Crystal; Space group; Case; Theory; Remark; Result
NaPO2F2; P21/c; at 300 K; ML-r2SCAN; -; lattice component of thermal diffusivity 0.51 mm²/s
Ca10Cd5Se6O9; P-4m2; -; ML-r²SCAN+rVV10; -; elastic tensor component C13 42 GPa
monoclinic RbCdPO4; P2_1/m; -; ML-r²SCAN shifted to the HSE06 gap; -; birefringence at 589 nm 0.0245
orthorhombic SrAgAu2Ge; Imm2; -; ML-r2SCAN; probably metallic, and in good metals electrons carry most of the heat; κ_min 0.395 W m⁻¹ K⁻¹
CaNi4N2; Cmmm; -; ML-r2SCAN; -; abs. cross section per particle volume (small sphere in water, 700–1350 nm) 6.91 μm²/μm³
orthorhombic RhBi; Cmcm; -; ML-r2SCAN; -; absorptive part of the interband relative permittivity at 1.5 eV 26.3
triclinic PtC10N2H10Cl2; P-1; -; ML-r²SCAN+rVV10; -; predicted minimum direct band gap with spin-orbit coupling 2.39 eV
AlNbO4; Pbcn; interstitial O, in the growth that favours it most; ML-r²SCAN with HSE06 band edges; further charges may be stable; ΔE_f(q = 0) with the Fermi energy at the VBM 3.63 eV
InScCF2; P3m1; -; ML-r2SCAN; -; F_vib including zero-point energy at 50 K 53.3 meV/atom
orthorhombic SrMgHf2N4; Cmcm; -; ML-r2SCAN; -; highest polar LO phonon frequency 785 cm^-1
NaCuO2; P21/c; -; ML-r²SCAN+U and HSE06; -; IR intensity summed over all modes 1525 km/mol
tetragonal Ga4Sb3P; I-42m; -; ML-r²SCAN+rVV10 and r²SCAN; -; integrated IR intensity (strongest peak) 520 km/mol